Estimates, from a fitted model

compound | ML-estimated direct band-gap energy [electronvolts]
NaGeAs, 1.08
Si6As, 1.36
Se4NbAg3, 2.43
Ba0.85Sr0.15ZrO3, 4.94
PrZn3As3, 0.94
GeMgO2 [Pna21], 3.66
La0.1Mo0.9S2 [P63/mmc], 1.33
K2PdGe2, 1.26
Sr3CoSb3, 0.50
Cs2S7Sb4, 2.08
FeCuSnSe3, 0.81
Rb3NiS2, 1.73
GeO0.55Se0.45, 1.73
Zn0.9Cd0.1S, 3.54
Cu1.92O0.9N0.1656Br0.0144, 1.82
Y4PClO8, 6.31
Ge4Ru2O11 [P-1], 1.81
Cs2CaCdBr3Cl3, 5.41
Ge0.68Sn0.32S, 1.44
AlVO3, 2.04
Zn3Te2As8, 1.13
CsLa2Cl7 [Pnma], 6.49
Mn0.13V1.87O3, 1.08
TlHoS2 [R-3m], 2.97